Surrogate-model predictions

P63mc GaN(11-20) on R-3m CaCN2(01-12) by estimated r²SCAN+rVV10 -> work of separation 0.8 J/m²
Bi2GeTe4 (0001) [R-3m]/RbSmO2 (0001) [R-3m] interface by estimated r²SCAN+rVV10 -> work of separation 0.31 J/m²
P6/mmm LaGa2(0001) on Pca21 HfO2(100) by estimated r²SCAN+rVV10 (remark: this method failed a lab check: work of separation) -> work of separation 1.8 J/m²
ZrO2 (001) [P42/nmc]/CsBr (110) [Pm-3m] interface by estimated r²SCAN+rVV10 -> work of separation 0.41 J/m²
CdS (110) [F-43m]/Ca2Nb2O7 (110) [Fd-3m] interface by estimated r²SCAN+rVV10 -> work of separation 0.41 J/m²
Cu3Al (021) [Pmmn]/CsF (100) [Fm-3m] interface by estimated r²SCAN+rVV10 (remark: this method failed a lab check: work of separation) -> work of separation 0.71 J/m²
Pm-3m PdCu3(100) on Cmcm Ca3VN3(100) by estimated r²SCAN+rVV10 (remark: this method failed a lab check: work of separation) -> work of separation 1.31 J/m²
NbSe2 (0001) [P63/mmc]/HfO2 (001) [P42/nmc] interface by estimated r²SCAN+rVV10 (remark: this method failed a lab check: work of separation) -> work of separation 0.33 J/m²
SrNbO3 (100) [Pnma]/YB2 (11-20) [P6/mmm] interface by estimated r²SCAN+rVV10 -> work of separation 2.96 J/m²
Nb (110) [Im-3m]/SrNbO3 (100) [Pnma] interface by estimated r²SCAN+rVV10 -> work of separation 2.39 J/m²
Cu2SnTe3 (101) [Imm2]/Nb3Ge (111) [Pm-3n] interface by estimated r²SCAN+rVV10 -> work of separation 2.85 J/m²
NaBr (100) [Fm-3m]/Cu2MgSiSe4 (010) [Pmn21] interface by estimated r²SCAN+rVV10 -> work of separation 0.24 J/m²
SrSe (100) [Fm-3m]/Na2PtO2 (010) [Immm] interface by estimated r²SCAN+rVV10 -> work of separation 0.74 J/m²
Pm-3m LaB6(111) on I-42d MgGeP2(100) by estimated r²SCAN+rVV10 (remark: this method failed a lab check: work of separation) -> work of separation 1.21 J/m²
Cu (111) [Fm-3m]/Nb3B2 (110) [P4/mbm] interface by estimated r²SCAN+rVV10 -> work of separation 3.72 J/m²
CoAl (110) coating on IrO2 (101) (rutile type) by estimated r²SCAN+rVV10 (remark: this method has passed no lab check, and failed one on pairs that react) -> work of separation 3.57 J/m²
TiAlN2 (001) [P4/mmm] [rock salt (100)]/ZrN (100) [Fm-3m] interface by estimated r²SCAN+rVV10 -> work of separation 1.58 J/m²
Mo3Te4 (10-11) [R-3]/SrMg (111) [Pm-3m] interface by estimated r²SCAN+rVV10 -> work of separation 1.72 J/m²
TiAl (101) coating on Ta2O5 (110) (B-type pentoxide type) by estimated r²SCAN+rVV10 (remark: this method failed a lab check: a work of adhesion's change between two substrates) -> work of separation 1.65 J/m²
Cu (111) [Fm-3m]/InP (111)B [F-43m] interface by estimated r²SCAN+rVV10 (remark: this method failed a lab check: work of separation) -> work of separation 1.95 J/m²
Hf2Si (001) [I4/mcm]/NbP (001) [I41md] interface by estimated r²SCAN+rVV10 -> work of separation 4.85 J/m²
Pt (111) [Fm-3m]/HfSi2 (021) [Cmcm] interface by estimated r²SCAN+rVV10 -> work of separation 4.45 J/m²
Ce (111) coating on SrVO3 (110) (cubic perovskite type) by estimated r²SCAN+rVV10 (remark: this method has passed no lab check, and failed one on pairs that react) -> work of separation 2.66 J/m²
Ti2GaN (0001) [P63/mmc]/Ta2C (10-10) [P-3m1] interface by estimated r²SCAN+rVV10 -> work of separation 7.57 J/m²